calcium orthostannate in #62, Ca diffusing interstitially, ion charge: 2, path: the easiest by ML-HSE06 on a learned potential's paths => migration energy barrier 0.63 eV
Ni7Bi4S4 in #12, S diffusion via vacancies, path: the easiest by ML-r²SCAN on a learned potential's paths => migration energy barrier 2.11 eV
BaLaO2 in R-3m, O migration by the vacancy mechanism, path: the easiest by ML-r²SCAN on a learned potential's paths => migration energy barrier 1.83 eV
WGeAs in #12, Ge diffusing interstitially, path: the easiest by ML-r²SCAN on a learned potential's paths => migration energy barrier 0.50 eV
Be2As2O7 in #2, O diffusing interstitially, ion charge: 2, path: the easiest by ML-HSE06 on a learned potential's paths => migration energy barrier 0.81 eV
KNa2PO2S2 in #5, O diffusion via vacancies, ion charge: -2, path: the easiest by ML-HSE06 on a learned potential's paths => migration energy barrier 0.67 eV
BaLaBr5 in #15, Ba diffusion via vacancies, ion charge: 1, path: the easiest by ML-HSE06 on a learned potential's paths => migration energy barrier 1.44 eV
Sr5Nb4O15 in #164, Sr diffusion via vacancies, ion charge: 2, path: the easiest by ML-HSE06 on a learned potential's paths => migration energy barrier 0.68 eV
ordered SrTe0.25Se0.75 in #215, Sr diffusion via vacancies, ion charge: 2, path: the easiest by ML-r²SCAN+rVV10 on a learned potential's paths => migration energy barrier 0.70 eV
AgBTe2 in #122, Ag diffusion via vacancies, ion charge: 1, path: the easiest by ML-HSE06 on a learned potential's paths => migration energy barrier 0.33 eV
TmV31C31H in #12, vanadium diffusion via vacancies, path: the easiest by ML-r²SCAN on a learned potential's paths => migration energy barrier 3.44 eV
bismuth monosulfide in #58, S diffusing interstitially, path: the easiest by ML-r²SCAN on a learned potential's paths => migration energy barrier 0.49 eV
ordered HfGe0.125Si0.875 in #2, Si diffusion via vacancies, path: the easiest by ML-r²SCAN on a learned potential's paths => migration energy barrier 1.20 eV
Nd2Si3O9 in P63/mcm, Si migration by the vacancy mechanism, charge: 2, path: the easiest by ML-r²SCAN on a learned potential's paths => migration energy barrier 1.95 eV
Cu4Be in #12, Be diffusing interstitially, path: the easiest by ML-r²SCAN on a learned potential's paths => migration energy barrier 0.37 eV
Bi3TeSe6 in P21/m, Se migration by the interstitial mechanism, path: the easiest by ML-r²SCAN+rVV10 on a learned potential's paths => migration energy barrier 0.44 eV
BaCu2O in P4/nmm, O migration by the vacancy mechanism, path: the easiest by ML-r²SCAN on a learned potential's paths => migration energy barrier 1.13 eV
Li2InGaS4 in #82, In diffusing interstitially, ion charge: 1, path: the easiest by ML-HSE06 on a learned potential's paths => migration energy barrier 0.83 eV
lutetium tantalate in #13, Lu diffusion via vacancies, ion charge: 3, path: the easiest by ML-r²SCAN on a learned potential's paths => migration energy barrier 2.62 eV
strontium sulphide in #225, Sr diffusion via vacancies, ion charge: 2, path: the easiest by ML-r²SCAN+rVV10 on a learned potential's paths => migration energy barrier 1.91 eV
HfV4O12 in #148, Hf diffusion via vacancies, ion charge: 2, path: the easiest by ML-HSE06 on a learned potential's paths => migration energy barrier 2.32 eV
SrScSb in #139, Sr diffusion via vacancies, path: the easiest by ML-r²SCAN on a learned potential's paths => migration energy barrier 0.99 eV
W2Pd in #60, W diffusion via vacancies, path: the easiest by ML-r²SCAN on a learned potential's paths => migration energy barrier 1.90 eV
TiV2W in #225, W diffusing interstitially, path: the easiest by ML-r²SCAN on a learned potential's paths => migration energy barrier 0.42 eV